Machine-learning estimates, not calculations

Task: estimate the ML-predicted r2SCAN result for interstitial C diffusion in YAG (Y3Al5O12) (Ia-3d) (garnet, neutral).
Answer: migration barrier 1.41 eV

Q: What does estimated r2SCAN give for interstitial La diffusion in yttrium fluoride (YF3) (Pnma) (orthorhombic, +3 charge state)?
A: The migration barrier is 2.1 eV.

Q: What does ML-estimated r2SCAN give for interstitial Sc diffusion in indium phosphide (InP) (F-43m) (zinc-blende, +3 charge state)?
A: The migration barrier is 1.65 eV.

Task: estimate the surrogate r2SCAN result for the Zr–vacancy pair moving on the Y sublattice in yttrium oxyfluoride (YOF) (R-3m) (rhombohedral, -2 charge state).
Answer: migration barrier 3.26 eV

Q: What does estimated HSE06 give for interstitial P diffusion in ordered Si0.5Ge0.5 (F-43m) (ordered zinc-blende, neutral)?
A: The migration barrier is 0.71 eV.

Q: What does estimated r2SCAN give for the Sr–vacancy pair moving on the Si sublattice in silicon carbide (SiC) (F-43m) (3C, +2 charge state)?
A: The migration barrier is 4.96 eV.

Q: What does estimated HSE06 give for Lu migration by the vacancy mechanism in ZrO2 (P42/nmc) (tetragonal, on Zr's site, paired with a vacancy of Zr, charge -5)?
A: The migration barrier is 3.2 eV.

Task: estimate the estimated r2SCAN result for the Ca–vacancy pair moving on the B sublattice in boron arsenide (BAs) (F-43m) (zinc-blende, -4 charge state).
Answer: migration barrier 3.69 eV

Q: What does ML-HSE06 give for Ba migration by the interstitial mechanism in Ge (Fd-3m) (diamond-cubic, charge +2)?
A: The migration barrier is 1.39 eV.

Task: estimate the ML-estimated HSE06 result for interstitial Re diffusion in cuprous oxide (Cu2O) (Pn-3m) (cuprite, +2 charge state).
Answer: migration barrier 1.21 eV

Q: What does ML-r2SCAN give for interstitial W diffusion in indium oxide (In2O3) (Ia-3) (bixbyite, +6 charge state)?
A: The migration barrier is 1.78 eV.

Q: What does estimated HSE06 give for interstitial Ge diffusion in cadmium telluride (CdTe) (F-43m) (zinc-blende, +2 charge state)?
A: The migration barrier is 0.83 eV.

Task: estimate the ML-estimated r2SCAN result for interstitial Pd diffusion in lanthanum aluminate (LaAlO3) (R-3c) (rhombohedral, +2 charge state).
Answer: migration barrier 2.28 eV

Task: estimate the estimated HSE06 result for the Lu–vacancy pair moving on the Al sublattice in alumina (Al2O3) (C2/m) (θ-phase, -3 charge state).
Answer: migration barrier 2.72 eV

Task: estimate the surrogate r2SCAN result for interstitial Co diffusion in gallium phosphide (GaP) (F-43m) (zinc-blende, +1 charge state).
Answer: migration barrier 0.67 eV

Q: What does ML-r2SCAN give for the Hf–vacancy pair moving on the Si sublattice in nickel disilicide (NiSi2) (Fm-3m) (fluorite-type)?
A: The migration barrier is 1.98 eV.

Q: What does estimated r2SCAN give for interstitial Ta diffusion in ordered Hf0.5Zr0.5O2 (Pc) (ordered ferroelectric, +2 charge state)?
A: The migration barrier is 2.27 eV.

Task: estimate the surrogate HSE06 result for the P–vacancy pair moving on the Ga sublattice in gallium oxide (Ga2O3) (C2/m) (β-phase, -1 charge state).
Answer: migration barrier 3.52 eV

Task: estimate the ML-HSE06 result for W migration by the interstitial mechanism in ZnSe (F-43m) (zinc-blende, charge +3).
Answer: migration barrier 1.41 eV

Task: estimate the surrogate HSE06 result for interstitial Pd diffusion in boron nitride (BN) (P63/mmc) (hexagonal, +1 charge state).
Answer: migration barrier 0.21 eV

Task: estimate the ML-HSE06 result for interstitial Sn diffusion in calcium fluoride (CaF2) (Fm-3m) (fluorite-type, neutral).
Answer: migration barrier 0.8 eV

Task: estimate the ML-estimated r2SCAN result for the Mn–vacancy pair moving on the Ga sublattice in gallium nitride (GaN) (P63mc) (wurtzite, +1 charge state).
Answer: migration barrier 2.65 eV

Task: estimate the surrogate r2SCAN result for interstitial Ti diffusion in zinc oxide (ZnO) (P63mc) (wurtzite, +4 charge state).
Answer: migration barrier 1.42 eV

Q: What does surrogate r2SCAN give for interstitial P diffusion in gallium antimonide (GaSb) (F-43m) (zinc-blende, -1 charge state)?
A: The migration barrier is 0.7 eV.